Surrogate-model predictions

Within ML-estimated HSE06, C on O's site next to W on Zr's site in monoclinic ZrO2 is found to have a binding energy of the complex formed via C_O(+3) + W_Zr(+1) → C_O–W_Zr(+4) of 0.51 eV.
Within surrogate HSE06, P on the Al sublattice paired with Ge occupying one Al site at nearest-neighbour distance in alpha-Al2O3 is found to have a charge-neutral pair binding energy of 0.92 eV.
Within ML-estimated HSE06, P on O's site next to interstitial K in rock-salt MgO is found to have a stabilization energy of the pair in P_O(0) + K_i(+1) → P_O–K_i(+1) of 0.25 eV.
Within ML-predicted HSE06, Ca on Zr's site next to Zr on O's site in HfZrO4 [Pc] (an ordered alloy) is found to have a binding energy for all-neutral constituents of 6.34 eV.